Crystal	Space group	Functional	Bare plasma frequency ω_pl [eV]
PdAsSi	P21/m	ML-DFT-r2SCAN	3.7